Estimated by a model fitted to DFT

According to ML-predicted DFT (r2SCAN), H migration by the interstitial mechanism in In2O3 (Ia-3) (bixbyite, charge +1) has a migration barrier of 0.98 eV.
At the ML-DFT (r2SCAN) level, arsenic interstitial migration in zinc-blende GaP (charge state +3) shows a migration barrier of 1.46 eV.
At the ML-predicted DFT (r2SCAN) level, indium interstitial migration in diamond-cubic Si (charge state 0) shows a migration barrier of 1.18 eV.
At the ML-estimated DFT (r2SCAN) level, migration of the Pt$_{\mathrm{N}}$–V$_{\mathrm{N}}$ pair in rock-salt TiN shows a migration barrier of 3.64 eV.